Estimates, from a fitted model

Moreover, CeSi3 has an ML-estimated enthalpy of formation of -0.53 eV per atom. Moreover, SiNiO3 (space group C2/c) has an ML-estimated enthalpy of formation of -2.42 eV per atom. Moreover, Cs4CdBr6 has an ML-estimated enthalpy of formation of -1.84 eV per atom.